# Output of a DFT surrogate

compound  symmetry  functional  remark  result
junction between Si0.625Ge0.3125Sn0.0625 and Zn0.25Cd0.625Mg0.125S, strained to Si (110)  -  ML-HSE06 with spin–orbit coupling  this method failed a lab check  band offset CBM(Zn0.25Cd0.625Mg0.125S) − CBM(Si0.625Ge0.3125Sn0.0625) -0.09 eV
K2Hg3Ti2S8  P-1, triclinic  ML-r2SCAN+rVV10  -  formation energy from the elements -1.01 eV atom⁻¹